README: all listed values are machine-learned estimates of what the stated method would give and should not be cited as calculations or measurements. Some random noise has been added.

Turning to a complex of a substitutional N impurity at the O site and a substitutional Li impurity at the Ti site in anatase (TiO<sub>2</sub>), the estimated HSE06 binding energy (> 0 is attractive) for neutral defects amounts to about 0.6 eV.
Estimated total complex binding energy (summed formation energies of the neutral constituents minus that of the neutral cluster) for the dopant-decorated vacancy Be2NV in diamond-cubic Ge (Fd-3m) (estimated HSE06): about 2.7 eV.
For reference, the estimated r2SCAN segregation energy (minimum dopant energy over interface sites minus its energy within the semiconductor) for the Se-on-Si substitution at the plane of contact between Cr and SiGe(110) (remark: an idealized interface) is -2.2 eV.
Next is S on a host lattice site at the boundary between Si(110) and a film of Nb$_{3}$Pt (remark: an idealized interface), where estimated r2SCAN puts the segregation energy at -2.5 eV.
At the estimated r2SCAN+rVV10 level, the relaxed interfacial work of separation for Al$_{2}$O$_{3}$(100) (β-gallia structure) coated with Cd(0001), with a sheet density of 1.2e15 Si atoms per cm² at the boundary (remark: this method failed a lab check: a work of adhesion's change between two substrates) is 0.3 J/m2.
Note that the estimated r2SCAN+rVV10 interfacial work of separation (both surfaces relaxed, impurity retained by the one that binds it more strongly) for Nb$_{2}$O$_{5}$(111) (B-type pentoxide type) covered first with S at a coverage of 0.77 ML and then with Nb(110) (remark: this method failed a lab check: a work of adhesion's change between two substrates) is 0.4 J/m2.
Note on the Na(110)/TaN(001) (rock salt structure) stack with 1.0e15 O atoms per square centimetre between the layers (remark: this method has passed no lab check, and failed one on pairs that react): work of adhesion (energy per area to part the interface into relaxed surfaces, leaving the impurity where the energy is lower) with estimated r2SCAN+rVV10 is 3.14 J/m2.
For a nearest-neighbor v_Zn–Mo_i pair in zinc telluride (ZnTe) (F-43m), estimated HSE06 gives the E_bind (neutral defects, > 0 is attractive) as 3.39 eV.
When the vacancy-centred BiB2V cluster in Ge (remark: all defects neutral) is treated with estimated HSE06, the cumulative binding energy is 2.29 eV.
If you need the pair binding energy for neutral pair from neutral constituents (positive if bound) for Na in an interstitial position paired with Ge-site Ti in α-quartz GeO2, estimated HSE06 gives 1.2 eV.
Evaluating the binding energy (positive if they attract) (between neutral defects) for a defect pair of substitutional Au on the Si site and substitutional N on the O site in ZrSiO₄ (zirconium silicate) (I4₁/amd, #141) with estimated HSE06 gives about 1.4 eV.
With exchange and correlation described by estimated r2SCAN+rVV10, the interfacial work of separation (both surfaces relaxed, impurity retained by the one that binds it more strongly) for Al$_{3}$Sc(111) bonded to IrO$_{2}$(110) (rutile type) with 1.00 ML of P in between (remark: this method has passed no lab check, and failed one on pairs that react) is 1.7 J/m2.
For an interstitial Nb atom bound to a single B2V defect in diamond-cubic germanium (Fd-3m, No. 227) (remark: all defects neutral), the interstitial trapping energy at the estimated HSE06 level of theory is 4.8 eV.
[estimated HSE06] The binding energy (positive if they attract) (between neutral defects) for a Mo<sub>Ga</sub>-Sn<sub>Ga</sub> pair in zinc-blende GaSb is 0.52 eV.
Using estimated r2SCAN, we find that the dopant segregation energy (best interface site relative to the semiconductor interior, negative if the interface is preferred) for IrSi on SiGe(001) with N at a site normally held by Si at the interface (remark: an idealized interface) is -1.3 eV.
